ML-RPBE predicts that orthorhombic titanium silicide TiSi(101) (Cmcm) has an adsorption energy of O by RPBE of -1.27 eV.
ML-r2SCAN+rVV10 with HSE06 band edges predicts that monolayer h-BN contacted by Bi (0001) (remark: this method failed a lab check) has an electron barrier of 2.83 eV.
ML-r²SCAN predicts that paired Co-on-Pt and Pt-on-Co antisites in orthorhombic Pt7Co intermetallic (Immm) (charge: 0) has an energy to exchange two nearby atoms of 0.13 eV.
ML-r2SCAN+rVV10 gives monoclinic C11H12NO5P(100) (P21) (from the bulk band edges) an ionization energy of 5.69 eV.
ML-r²SCAN gives amorphous Si52Zr26Sr18Al4 oxynitride with 41% N (remark: a learned potential made the glass) a static dielectric constant of 12.4.
ML-r2SCAN with hybrid band edges predicts that an a-La0.8Ti0.2O1.6/InGaAs2 stack (remark: a learned potential made the glass; this method failed a lab check) has an electron barrier of 2.85 eV.
ML-r²SCAN gives a-Ga0.61Si0.39O1.15N0.36 (remark: a learned potential made the glass) a formation energy of -2.11 eV/atom.
ML-HSEsol gives orthorhombic H3 Ir3 P4 (Cmc21) an electronic permittivity of 11.3.
ML-r2SCAN+rVV10 gives monoclinic H1 P1 Se3 Tl1 (C2/m) (remark: without LO-TO splitting) a highest zone-center phonon frequency of 1239 cm-1.
ML-r²SCAN gives orthorhombic Ag2 Al4 Li1 Na1 Se8 (Imm2) a predicted band gap of 1.81 eV.
ML-HSE06+SOC predicts that the Cd0.125Zn0.875O/Al0.1875Ga0.8125N heterojunction, (10−10) orientation, at the in-plane lattice constant of ZnO (remark: this method failed a lab check) has an electron barrier from the first layer into the second of 0.76 eV.
ML-r²SCAN predicts that hexagonal technetium beryllium carbide Tc2Be2C3(0001) (P63/mmc) has a surface energy of 1.97 J/m2.
ML-r2SCAN+U, with HSE06's ε∞ gives rhombohedral B2 Cr1 Ho1 O6 (R-3) a static dielectric constant of 10.6.
ML-r2SCAN+rVV10 predicts that a-H56Si44 (2.053 g/cc) (remark: a learned potential made the glass) has a formation energy of 0.18 eV/atom.
ML-r²SCAN gives a Hf3Rh gate electrode on a-Al2O3 (remark: a learned potential made the glass) a unrelaxed work of separation of 3.57 J/m².
ML-r2SCAN+rVV10 with HSE06 band edges gives a selenium-on-zinc antisite (SeZn) in trigonal ordered Cd0.5Zn0.5Se (P3m1) (remark: further charges may be stable) a transition level above valence band (+1/0) of 0.41 eV.
ML-r²SCAN gives trigonal rubidium niobium nitride RbNb2N3 (P-3m1) a shear modulus of 92 GPa.
ML-r²SCAN predicts that trigonal barium hafnium nitride BaHf10N14(10-11) (P3m1) has an ionization energy of 4.24 eV.
ML-HSE predicts that Cs3LiF4 (R-3c) has an electronic permittivity of 2.20.
ML-r²SCAN gives amorphous As76Al24 oxynitride with 19% N (remark: a learned potential made the glass) a formation energy of -1.84 eV/atom.
ML-r2SCAN+rVV10 predicts that amorphous Se64Si25Nb11 oxide (remark: a learned potential made the glass) has a Young's modulus of 45.2 GPa.
ML-r2SCAN+rVV10 with HSE06 band edges predicts that Pmmm KAuO2(011) on Pnma LaGaO3(001) has a valence offset (film less substrate) of 0.44 eV.
ML-r2SCAN+U predicts that a neutral indium monovacancy (VIn) in triclinic lanthanum scandium indium oxide La4ScIn7O18 (P-1) (indium-rich environment) has a formation energy of 7.85 eV.
an ML model of the study of adsorption in HSE06+D4 (starting from r2SCAN's structures) predicts that monoclinic Cd3 S2 Te1(201) (Cc) has an adsorption energy of H by HSE06+D4 of 1.18 eV.
ML-r²SCAN gives monoclinic Mg3 Sc1 Te4 (C2) a predicted band gap of 0.00 eV.
ML-r²SCAN gives La6CeSi14Pt4Rh9 (P321) a predicted band gap of 0.00 eV.
ML-HSE06+SOC gives the Zn0.875Mg0.125S0.25Te0.75/InP heterojunction, (001) orientation, at the in-plane lattice constant of InP (remark: this method failed a lab check) an electron barrier from the first layer into the second of -0.72 eV.
ML-r²SCAN gives orthorhombic Al4 Hf6 In5 Nb1 Sc1 (Cmmm) a predicted band gap of 0.00 eV.
ML-r2SCAN+rVV10 predicts that POCl3 (P-1) has a bulk modulus of 10.0 GPa.
ML-GGA-PBEsol gives orthorhombic hafnium niobium antimonide HfNb2Sb (Cmcm) a shear modulus of 51 GPa.
ML-r2SCAN+rVV10 gives rhombohedral cesium terbium oxide CsTbO2 (R-3m) (remark: without LO-TO splitting) a highest zone-center phonon frequency of 470 cm-1.
ML-r²SCAN predicts that an Ir3La gate electrode on a-ZrO2, interfacial oxygen 7 nm⁻² (remark: a learned potential made the glass) has a unrelaxed work of separation of 3.23 J/m².